compound  symmetry  case  functional  remark  result
Tb2BaK2Se2O9  Cmm2  at T = 300 K  ML-r2SCAN  -  thermal-conductivity-weighted median phonon group velocity 2.25 km/s
Tm2GeO5  P21/c  -  ML-r2SCAN  -  transverse wave speed cT 2.68 km/s
Rh2Ni3Al8Nb  I-42m  -  ML-r2SCAN  -  C66 101.0 GPa
YHgSb  I4/mmm  -  ML-r2SCAN+rVV10  -  maximum Drude plasma frequency 4.05 eV
non-crystalline (In2O3)0.38(SnO2)0.347(Al2O3)0.149(P2O5)0.124  -  -  ML-r2SCAN+rVV10  a learned potential made the glass  average cation coordination 5.27
BaSeAs2O8  P-3  -  ML-r2SCAN+U  -  band gap pressure coefficient 14 meV/GPa
Ta2TiS6  C2/m  -  ML-r2SCAN+rVV10  -  imaginary part of the interband dielectric function at 1 eV 5.58
Ta5La2Si6Ge4C2  P-6m2  -  ML-r2SCAN  -  energy of the lowest plasmon mode 18.1 eV